| Crystal | Functional | Remark | Energy of formation [eV atom⁻¹] |
|---|---|---|---|
| a-Lu29.1Sr13.7O57.3 | ML-r²SCAN+rVV10 | a learned potential made the glass | -3.5 |
| a-Ti20.9Ta6.8Si4.5O67.8 | ML-r²SCAN+rVV10 | a learned potential made the glass | -3.2 |
| a-Ti27.8Ba8.3O63.9 | ML-r²SCAN+rVV10 | a learned potential made the glass | -3.4 |
| amorphous W42As46Te12 | ML-r²SCAN+rVV10 | a learned potential made the glass | 0.1 |
| a-HfH (atomic ratio Hf:H = 77:23, mass density 2.199 g cm⁻³) | ML-r²SCAN+rVV10 | a learned potential made the glass | -0.1 |
| a-FeNbSi (atomic ratio Fe:Nb:Si = 20:6:74, mass density 2.430 g cm⁻³) | ML-r²SCAN+rVV10 | a learned potential made the glass | 0.1 |
| NiFePC metallic glass (atomic ratio Ni:Fe:P:C = 42:22:28:8) | ML-DFT (r2SCAN) | a learned potential made the glass | -0.2 |
| amorphous B75N25 at 2.102 g/cm³ | ML-r²SCAN+rVV10 | a learned potential made the glass | -0.3 |
| a-Hf28.3Pb7.5O64.2 | ML-r²SCAN+rVV10 | a learned potential made the glass | -3.3 |
| a-InSnSe (atomic ratio In:Sn:Se = 17:11:72) | ML-r²SCAN+rVV10 | a learned potential made the glass | -0.3 |
| amorphous boron (mass density 2.484 g cm⁻³) | ML-r²SCAN+rVV10 | a learned potential made the glass | 0.2 |
| a-BiGeS (atomic ratio Bi:Ge:S = 19:12:69) | ML-r²SCAN+rVV10 | a learned potential made the glass | -0.2 |
| a-TaZnH (atomic ratio Ta:Zn:H = 64:20:16, mass density 2.170 g cm⁻³) | ML-r²SCAN+rVV10 | a learned potential made the glass | 0.1 |
| a-SiN:H (28 at.% Si, 36 at.% N and 36 at.% H, mass density 2.060 g cm⁻³) | ML-r²SCAN+rVV10 | a learned potential made the glass | -0.7 |
| a-Sn3Sb2 | ML-r²SCAN+rVV10 | a learned potential made the glass | 0.1 |
| amorphous W34Fe25P21Si20 oxide | ML-r²SCAN+rVV10 | a learned potential made the glass | -2.4 |
| a-La20.6Zr14Ge2.2O63.2 | ML-r²SCAN+rVV10 | a learned potential made the glass | -3.6 |
| amorphous Co51Sr32Al17 oxide | ML-r²SCAN+rVV10 | a learned potential made the glass | -2.5 |
| a-InTeSe (atomic ratio In:Te:Se = 29:49:22) | ML-r²SCAN+rVV10 | a learned potential made the glass | -0.3 |
| a-Sn16.8Al13.4Zn8O61.8 | ML-r²SCAN+rVV10 | a learned potential made the glass | -2.2 |
| a-Hf21.7B10.2Ti3.2O65 | ML-r²SCAN+rVV10 | a learned potential made the glass | -3.4 |
| amorphous W43B34Zr23 oxynitride with 12% N | ML-r²SCAN+rVV10 | a learned potential made the glass | -2.4 |
| amorphous Ga64N24Ti12 at 2.881 g/cm³ | ML-r²SCAN+rVV10 | a learned potential made the glass | -0.2 |
| WTaSiB metallic glass (atomic ratio W:Ta:Si:B = 56:23:4:17) | ML-DFT (r2SCAN) | a learned potential made the glass | 0.1 |